Surrogate-model predictions

With ML-estimated HSE06, we obtain for an extra, interstitial Li atom beside interstitial Fe in β-Si3N4 (P63/m) a binding energy with the Fermi level at the valence band's top of -1.14 eV. With ML-estimated HSE06, we obtain for Be at a site normally held by Ge as a nearest neighbour of C substituting for O in rutile GeO2 an energy released by the reaction Be_Ge(-2) + C_O(+4) → Be_Ge–C_O(+2) of 4.89 eV. Calculations on Br on the O sublattice with the Nb_Al substitutional defect as its nearest neighbour in alpha-Al2O3 with ML-estimated HSE06 yield a binding energy (positive if they attract) (Br_O(-1) + Nb_Al(-1) → Br_O–Nb_Al(-2)) of 1.54 eV. With surrogate HSE06, we obtain for a complex of a P_O substitution and an extra, interstitial copper atom in alpha-quartz SiO2 a binding energy (positive if they attract) (Fermi level at mid-gap) of 1.92 eV. With estimated HSE06, we obtain for the Ni_Hf-W_Hf complex in polar orthorhombic HfO2 a binding energy (attraction positive) for Ni_Hf(-2) + W_Hf(0) → Ni_Hf–W_Hf(-2) of 0.16 eV. With ML-HSE06, we obtain for a nearest-neighbor pair of Zn at a Si site and a S_O substitution in hafnon, HfSiO4 a pair binding energy (S_O(0) + Zn_Si(-2) → S_O–Zn_Si(-2)) of 0.56 eV. With estimated HSE06, we obtain for Na at an Al site paired with a H interstitial in wurtzite AlN a charge-neutral pair binding energy of 4.8 eV. Calculations on the Si_C-V_Si pair in 4H-SiC (P63mc) with surrogate HSE06 yield a stabilization energy of the pair in Si_C(+1) + v_Si(0) + h⁺ → Si_C–v_Si(+2) of 3.52 eV. Calculations on a Mn_B substitution paired with a vacant N site in h-BN with ML-estimated HSE06 yield a binding energy for E_F pinned at mid-gap of 4.08 eV. With surrogate HSE06, we obtain for an Ag atom occupying a Si site paired with Zn replacing a Si atom in diamond cubic Si (Fd-3m) a binding energy (positive if they attract) (Ag_Si(+1) + Zn_Si(0) → Ag_Si–Zn_Si(+1)) of 1.73 eV. With ML-predicted HSE06, we obtain for Ba on Y's site next to Ca on Y's site in bixbyite Y2O3 an energy released by the reaction Ba_Y(0) + Ca_Y(-1) → Ba_Y–Ca_Y(-1) of 0.35 eV. With ML-estimated HSE06, we obtain for a single Ta atom replacing Hf as a nearest neighbour of substitutional Ag on the Zr site in Hf0.5Zr0.5O2 in hafnia's polar orthorhombic form, with Hf and Zr in alternate (001) planes a binding energy (positive if they attract) (Ag_Zr(0) + Ta_Hf(+1) → Ag_Zr–Ta_Hf(+1)) of 0.25 eV. With ML-estimated HSE06, we obtain for the In_Mo-La_Mo pair in 2H-MoS2 a binding energy (positive if they attract) (Fermi level at the valence band's top) of 0.94 eV. With surrogate HSE06, we obtain for the O vacancy directly beside Nb occupying one Be site in wurtzite BeO (P63mc) a binding energy for Nb_Be(+1) + v_O(0) → Nb_Be–v_O(+1) of 2.36 eV. Calculations on the first-neighbour pair formed by substitutional Mg on the In site and Re occupying one In site in bixbyite In2O3 with ML-predicted HSE06 yield a binding energy of the pair in charge state +2 of 1.23 eV. With ML-HSE06, we obtain for a vacancy on the C sublattice adjacent to Te at a site normally held by C in diamond a stabilization energy of the pair in Te_C(0) + v_C(-2) → Te_C–v_C(-2) of 10.82 eV. With surrogate HSE06, we obtain for the W_Zr-Zn_Zr pair in monoclinic ZrO2 a pair binding energy at total charge +1 of 0.8 eV. Calculations on a complex of Ca in place of one Ga atom and a C interstitial in wurtzite GaN with ML-estimated HSE06 yield a binding energy associated with Ca_Ga(-1) + C_i(+2) → Ca_Ga–C_i(+1) of 1.62 eV. With ML-predicted HSE06, we obtain for a complex of Y in place of one Ga atom and a Li_i interstitial in β-Ga2O3 (C2/m) a E_B (neutral) of 0.07 eV. With ML-estimated HSE06, we obtain for the nearest-neighbour configuration of the Mo_Zn substitutional defect and Nb on the Zn sublattice in zinc-blende ZnTe a binding energy evaluated at the conduction band's bottom of -0.02 eV. With ML-HSE06, we obtain for a single Al atom replacing Mg paired with Te occupying one O site at nearest-neighbour distance in MgO (Fm-3m) a binding energy for Al_Mg(+1) + Te_O(+4) → Al_Mg–Te_O(+5) of -0.87 eV. Calculations on an extra, interstitial Cl atom beside Y on the Zn site in wurtzite ZnO with ML-predicted HSE06 yield an energy lowering upon pairing, Y_Zn(+1) + Cl_i(+1) → Y_Zn–Cl_i(+2) of -0.36 eV. With estimated HSE06, we obtain for the 1NN complex of a single Al atom replacing In with substitutional Mn on the In site in InGaZnO4 (P2/m) (an ordered alloy) a binding energy (positive if they attract) (Al_In(0) + Mn_In(+1) → Al_In–Mn_In(+1)) of 0.08 eV. Calculations on Ba on W's site next to W on S's site in bulk 2H-WS2 with surrogate HSE06 yield a fixed-charge binding energy for Ba_W(0) + W_S(0) + h⁺ → Ba_W–W_S(+1) of 0.86 eV. Calculations on Y substituting for La with Ca occupying one La site as its nearest neighbour in hexagonal La2O3 with ML-HSE06 yield a binding energy of the complex formed via Ca_La(0) + Y_La(0) → Ca_La–Y_La(0) of 0.17 eV. Calculations on bismuth substituting for silicon next to substitutional platinum on the silicon sublattice in zinc-blende SiGe (an ordered alloy) with surrogate HSE06 yield a binding energy for all-neutral constituents of 0.84 eV. With estimated HSE06, we obtain for the As_Ga-Sn_Ga pair in ZB GaAs a binding energy for all-neutral constituents of 0.11 eV. Calculations on Li on the W sublattice with Ba at a site normally held by W as its nearest neighbour in 2H-WSe2 with ML-estimated HSE06 yield a binding energy of the complex formed via Ba_W(-1) + Li_W(-2) → Ba_W–Li_W(-3) of 1.44 eV. Calculations on a La atom occupying a Si site next to a N vacancy in orthorhombic Si2N2O with estimated HSE06 yield a binding energy (positive if they attract) (La_Si(-1) + v_N(-1) → La_Si–v_N(-2)) of 0.9 eV. With estimated HSE06, we obtain for one Cl atom in place of a host O atom directly beside the F_O substitutional defect in anatase TiO2 a binding energy of the neutral pair of -0.01 eV. With estimated HSE06, we obtain for S occupying one P site as a nearest neighbour of the N interstitial in zinc-blende InP a pair binding energy at total charge +2 of -0.41 eV. Calculations on Ta in place of one In atom paired with the Ga vacancy in CuAu-I ordered InGaAs2 (P-4m2) (an ordered alloy) with ML-predicted HSE06 yield a neutral binding energy of 1.89 eV.